Estimated by a model fitted to DFT

an Ir(110)/W2B(101) stack was studied in estimated r²SCAN+rVV10, where its work of separation equals 7.32 J/m².
Within estimated r²SCAN+rVV10, P63mc MoN(10-11) on Fm-3m Ag(111) is found to have a work of separation of 2.13 J/m².
a Nb2AlC(10-10)/SnO2(100) stack was studied in estimated r²SCAN+rVV10 (remark: this method failed a lab check: work of separation), where its work of separation equals 2.24 J/m².
a Ta2C(01-11)/Ni3S2(10-11) stack was studied in estimated r²SCAN+rVV10, where its work of separation equals 2.73 J/m².
Within estimated r²SCAN+rVV10, a fcc Co(110)/BeO(11-20) stack (remark: this method failed a lab check: work of separation) is found to have a work of separation of 0.88 J/m².
Within estimated r²SCAN+rVV10, a LiPd(0001)/NbGa3(001) stack is found to have a work of separation of 2.98 J/m².
Within estimated r²SCAN+rVV10, a SrAg5(11-21)/Pa(101) stack is found to have a work of separation of 2.44 J/m².
Within estimated r²SCAN+rVV10, a hexagonal Co(0001)/BaMg2P2(0001) stack (remark: this method failed a lab check: work of separation) is found to have a work of separation of 1.74 J/m².
I4/mcm Mo2B(101) on Pm-3m VTc(111) was studied in estimated r²SCAN+rVV10, where its work of separation equals 5.76 J/m².
a CaGa2As2(11-20)/PbSe(100) stack was studied in estimated r²SCAN+rVV10, where its work of separation equals 0.63 J/m².
P6/mmm YSi2(10-10) on R32 Ni3S2(01-12) was studied in estimated r²SCAN+rVV10, where its work of separation equals 2.58 J/m².
a NbB(111)/Nb4AlC3(0001) stack was studied in estimated r²SCAN+rVV10, where its work of separation equals 5.04 J/m².